compound & symmetry & theory & strongest infrared line [cm-1] \\
\hline
monoclinic BaW$_3$O$_{10}$ & P2$_1$/c & ML-r2SCAN meta-GGA & 554 \\